compound; symmetry; system; functional; result
Ti15VCrC5N12(10-12) surface; P-3m1; -; ML-r²SCAN; E_vac − E_F 3.37 eV
Ti2FeCoSi; R3m; Si and Co on each other's sites, charge: 0; ML-r²SCAN; formation energy of a close antisite pair 1.06 eV